Machine-learning estimates, not calculations

formula & system & method & result \\
\hline
bixbyite In₂O₃ & pair made of interstitial cobalt and beryllium incorporated on the indium sublattice & ML-HSE06 hybrid DFT & complex binding energy for neutral pair from neutral constituents (positive if bound) 2.66 eV \\
polar orthorhombic HfO₂ & migration of the nitrogen interstitial, 3+ charge state & estimated r2SCAN meta-GGA & migration barrier 0.88 eV \\